Properties predicted by machine learning for possibly hypothetical materials.

amorphous 29.6Al2O3·51.9SiO2·18.5La2O3
functional: ML-HSE06
remark: a learned potential made the glass
predicted band gap including tail states: 5.6 eV

Ca2TaN3 (calcium tantalum nitride) (No. 15), Ca self-interstitial
functional: ML-r2SCAN with HSE06 band edges
remark: further charges may be stable
(+1/0) level relative to the valence band maximum: 2.6 eV